Estimates, from a fitted model

Columns: ML-estimated thermal conductivity [W/(m K)]; ML-estimated hardness [gigapascals]; ML-estimated modulus of compression [GPa]
Yb2Mg24Cr2Sn9C6: 1.80 3.8 67
AgBiCr6S11: 1.94 3.9 86
Tl0.068Cu0.612Ag0.3InTe2: 1.33 1.6 38.5
AuCl7S (P21/c, no. 14): 0.91 0.54 8.9
manganese(I) bromide: 2.43 1.1 23.1
Cu1.21Ni0.178Pd0.534Au0.078: 117 3.5 160
Mg4P3Rb: 3.41 3.6 36.0
O25Rb4Ru21: 4.98 9 150
Ga5Li2O10Rb3: 3.52 5.0 75
Sm2GeO5: 2.87 6.6 103
As12Fe4Se: 3.97 7.6 115
Ta6Ni2BiTe5: 2.08 3.7 70
Zn0.1Mg0.9Se: 2.25 1.8 61
Ag4H7K3: 2.12 1.1 20.5
Cl3I6Rb3Sb2: 0.302 0.53 13.7
LaNaS6Ti2: 0.79 2.3 57